Estimated by a model fitted to DFT

compound & symmetry & system & theory & remark & result \\
\hline
monoclinic HfO$_{2}$ & - & migration of the Cr interstitial, +1 charge state & ML-estimated HSE & - & migration barrier 2.81 eV \\
4H-SiC & P6$_{3}$mc & defect pair of a Zn-on-C substitution and a Na interstitial & surrogate HSE & shallow levels aren't counted & (+1/0) CTL above the VBM 0.79 eV \\
monoclinic ZrO$_{2}$ & - & migration of the Pd interstitial, +3 charge state & ML-HSE & - & migration barrier 3.25 eV \\